crystal & symmetry & method & resistivity–mean free path product along the worst axis [×10⁻¹⁶ Ω m²] \\
\hline
Ni3GeP & Cm, monoclinic & ML-DFT-r2SCAN & 19.7 \\
Ba2V3ZnNi15Ge3Pd4 & P1, triclinic & ML-DFT-r2SCAN & 75 \\
intermetallic Ir2PtIn4 & Cmmm, orthorhombic & ML-DFT-r2SCAN & 24.8 \\
AlFe8Ni16Pd7Pt8 & I-4, tetragonal & ML-DFT-r2SCAN & 15.9 \\
intermetallic CaY2Cu4In2 & C2/m, monoclinic & ML-DFT-r2SCAN & 26.3 \\
intermetallic Ba8Ga2NiRh & P2_1/m, monoclinic & ML-DFT-r2SCAN & 82 \\
intermetallic CaNiCuGa & R3m, rhombohedral & ML-DFT-r2SCAN & 28.3 \\
intermetallic MoCo2Pt & P4/mmm, tetragonal & ML-DFT-r2SCAN & 14.6 \\
Ra3InN2O9 & P-3m1, trigonal & ML-DFT-r2SCAN & 125 \\
intermetallic Mg6Pt5Ag & P2/m, monoclinic & ML-DFT-r2SCAN & 18.4 \\
scandium chromium germanide Sc2CrGe3 & Pbam, orthorhombic & ML-DFT-r2SCAN & 52 \\
intermetallic Y6ScZnGa4 & P4/mmm, tetragonal & ML-DFT-r2SCAN & 44.0 \\
intermetallic Ti5Fe4Al & P4/mmm, tetragonal & ML-DFT-r2SCAN & 33.0 \\
intermetallic Au14InSr & Amm2, orthorhombic & ML-DFT-r2SCAN & 17.3 \\
intermetallic Sc8Pd5Pt & I-4, tetragonal & ML-DFT-r2SCAN & 30.4 \\
LuNi2Ge2N & I4/mmm, tetragonal & ML-DFT-r2SCAN & 18.0 \\
intermetallic Bi5Sr & Cm, monoclinic & ML-DFT-r2SCAN & 34.4 \\
intermetallic ZrZn3Ru4 & Pmmm, orthorhombic & ML-DFT-r2SCAN & 14.7 \\
Sr2In3Ga2Co3Pd6 & P-62m, hexagonal & ML-DFT-r2SCAN & 29.8 \\
barium actinium titanium oxide BaAcTi2O6 & I-42m, tetragonal & ML-r2SCAN+U & 30.5 \\
Ti3NbV12Ni6Mo2 & Amm2, orthorhombic & ML-DFT-r2SCAN & 26.7 \\
intermetallic Sr3Zn10Co8Sn4 & Cmce, orthorhombic & ML-DFT-r2SCAN & 51 \\
C5NiAl6 & Cmmm, orthorhombic & ML-DFT-r2SCAN & 161 \\
intermetallic W2Mo2Mn & Cmme, orthorhombic & ML-DFT-r2SCAN & 20.4 \\